These calculated values have been blurred a little, so none is exact.

The entry for a Ge monovacancy neighboring a Si monovacancy (V_Ge–V_Si) in zinc-blende Si₀.₅Ge₀.₅ (an ordered alloy) (remark: v_Ge–v_Si can rearrange into a lower defect; v_Ge(-1) can rearrange into a lower defect) records the approximate DFT (r2SCAN) complex binding energy (positive means attraction) for (V_Ge-V_Si)⁻² formed from V_Ge⁻¹ + V_Si⁻¹ as about 1.68 eV.
The approximate hybrid DFT (HSE06) value of the complex binding energy (positive means attraction) for Fermi energy at the valence band edge for a F dopant on an O site neighboring a Sn monovacancy (F_O–V_Sn) in tetragonal tin(II) oxide is 0.82 eV.
When an Al dopant on a Ga site neighboring a Li dopant on a Zn site (Al_Ga–Li_Zn) in indium gallium zinc oxide (P2/m, an ordered alloy) is treated with approximate hybrid DFT (HSE06), the complex binding energy (positive means attraction) for (Al_Ga-Li_Zn)⁺¹ formed from Al_Ga⁰ + Li_Zn⁺¹ is 0.11 eV.
For a Zn dopant on a Ga site neighboring a Ga monovacancy (Zn_Ga–V_Ga) in zinc-blende gallium monoarsenide (F4̄3m) (remark: Zn_Ga–v_Ga(0) can rearrange into a lower defect; the host may rearrange around Zn_Ga–v_Ga(0); Zn_Ga–v_Ga can rearrange into a lower defect; v_Ga can rearrange into a lower defect), approximate hybrid DFT (HSE06) gives the complex binding energy (positive means attraction) for Fermi energy at the valence band edge as 0.63 eV.
[approximate DFT (r2SCAN)] The complex binding energy (positive means attraction) for (Ge_Zr-Sr_Zr)⁻² formed from Ge_Zr⁰ + Sr_Zr⁻² for a Ge dopant on a Zr site neighboring a Sr dopant on a Zr site (Ge_Zr–Sr_Zr) in monoclinic zirconium(IV) oxide is 0.19 eV.
The complex binding energy (positive means attraction) for (Ti_Zr-V_Zr)⁻⁴ formed from Ti_Zr⁰ + V_Zr⁻⁴ for a Ti dopant on a Zr site neighboring a Zr monovacancy (Ti_Zr–V_Zr) in monoclinic zirconium(IV) oxide (P2₁/c) (remark: Ti_Zr–v_Zr can rearrange into a lower defect; v_Zr can rearrange into a lower defect), according to approximate PBE0, is about 1.0 eV.
In approximate PBE0, the complex binding energy (positive means attraction) for (O_N-Ti_Al)⁺² formed from O_N⁺¹ + Ti_Al⁺¹ associated with an O dopant on a N site neighboring a Ti dopant on an Al site (O_N–Ti_Al) in w-aluminium nitride is -0.82 eV.
For reference, the approximate hybrid DFT (HSE06) complex binding energy (positive means attraction) for (Hf_In-Zn_Ga)⁺¹ formed from Hf_In⁺¹ + Zn_Ga⁰ for a Hf dopant on an In site neighboring Zn on the Ga site (Hf_In–Zn_Ga) in indium gallium zinc oxide (P2/m, an ordered alloy) is -0.05 eV.
Result for Ca on Hf's site next to Sn on Hf's site in monoclinic HfO2 (P21/c) (remark: the host may rearrange around Ca_Hf–Sn_Hf(0); the host may rearrange around Ca_Hf(0)), approximate hybrid DFT (HSE06) level, complex binding energy (positive means attraction) for (Ca_Hf-Sn_Hf)⁰ formed from Ca_Hf⁰ + Sn_Hf⁰: about 0.42 eV.
Note on Hf on Si's site next to P on Si's site in beta-Si3N4 (P63/m) (remark: some electrons of Hf_Si(-2) may be the host's own): complex binding energy (positive means attraction) for (Hf_Si-P_Si)⁻³ formed from Hf_Si⁻² + P_Si⁻¹ with approximate PBE0 is about 1.43 eV.
The approximate DFT (r2SCAN) prediction for the complex binding energy (positive means attraction) for (C_O-Ga_Al)⁺² formed from C_O⁺² + Ga_Al⁰ of C on O's site next to Ga on Al's site in α-Al2O3 (R-3c) is about 0.20 eV.
Result for Mg on Ga's site next to a vacancy of As in zinc-blende GaAs (F-43m) (remark: v_As can rearrange into a lower defect), approximate DFT (r2SCAN) level, complex binding energy (positive means attraction) for (Mg_Ga-V_As)⁺² formed from Mg_Ga⁻¹ + V_As⁺³: about 0.8 eV.
The approximate hybrid DFT (HSE06) value of the complex binding energy (positive means attraction) for Fermi energy at the valence band edge for a Ga dopant on an Al site neighboring a Si dopant on an Al site (Ga_Al–Si_Al) in wurtzite aluminium nitride (P6₃mc) is 0.0 eV.
The short answer is that the approximate hybrid DFT (HSE06) complex binding energy (positive means attraction) for Fermi energy at the valence band edge for a B substitutional neighboring an interstitial Mn atom (B_Si–Mnᵢ) in diamond cubic elemental silicon is 0.71 eV.
In the approximate hybrid DFT (HSE06) description of a Ti dopant on an Al site neighboring an Y dopant on an Al site (Ti_Al–Y_Al) in wurtzite aluminium nitride (P6₃mc), the complex binding energy (positive means attraction) for (Ti_Al-Y_Al)⁰ formed from Ti_Al⁰ + Y_Al⁰ is about 0.1 eV.
Note that the approximate hybrid DFT (HSE06) complex binding energy (positive means attraction) for (Ti_Mo-V_S)⁰ formed from Ti_Mo⁰ + V_S⁰ for a Ti dopant on a Mo site neighboring a S monovacancy (Ti_Mo–V_S) in molybdenite (moly disulfide) (P6₃/mmc) is about 0.42 eV.
The approximate hybrid DFT (HSE06) number for the complex binding energy (positive means attraction) for Fermi energy at the conduction band edge of an Al dopant on a Ga site neighboring a Mg dopant on a Zn site (Al_Ga–Mg_Zn) in indium gallium zinc oxide (P2/m, an ordered alloy) is about -0.08 eV.
Within the approximate DFT (r2SCAN) approximation, the complex binding energy (positive means attraction) for (In_Hf-Mg_Hf)⁻¹ formed from In_Hf⁻¹ + Mg_Hf⁰ for an In dopant on a Hf site neighboring a Mg dopant on a Hf site (In_Hf–Mg_Hf) in baddeleyite-type hafnium(IV) oxide takes the value about 0.32 eV.
